Output of a DFT surrogate for known or invented materials.

1. film of P4mm PbTiO$_3$(100) on Fm$\bar{3}$m GeTe(110): ML-r²SCAN+rVV10 (remark: this method failed a lab check) ideal work of separation 0.51 J/m^2
2. MgSe (space group P63mc), Fe on Mg's site: ML-HSE (remark: further charges may be stable) (1+/0) level relative to the valence band maximum 0.96 eV
3. SrBi2O4 (space group C2/m), interstitial O, in the growth that favours it most: ML-r²SCAN with HSE06 band edges (remark: further charges may be stable) formation energy with the Fermi level at midgap 1.28 eV
4. amorphous Al31Hf29Y27Sc13 oxide: ML-r²SCAN (remark: a learned potential made the glass) static k value 16.2